Within ML-r2SCAN, LaMg2ZrNb4Zn (F-43m) is found to have an imaginary part of the interband dielectric function at 3 eV of 15.5.
Ti4MoC4 (I-42m) was studied in ML-r2SCAN, where its stiffness coefficient c33 equals 464 GPa.